A fitted model's guesses for known or invented materials.

Th3Mn2Ge7 (Cmmm) by ML-DFT (r2SCAN) => ε″ (interband, 1 eV) 39
Na2TeTa2O7 (C2/m) by ML-r2SCAN+rVV10 shifted to the HSE06 gap => direct optical absorption onset E<sub>onset</sub> at 10 μm⁻¹ 3.9 eV
Tl<sub>2</sub>MgTiTe<sub>4</sub> (I-42m) by ML-r2SCAN+rVV10 => magnetic moment per atom 0.00 μB/atom
CeSb<sub>2</sub>TeF<sub>7</sub> (P2<sub>1</sub>/c) by ML-r2SCAN+rVV10 => energy separation ΔE to the next valence band 0.00 eV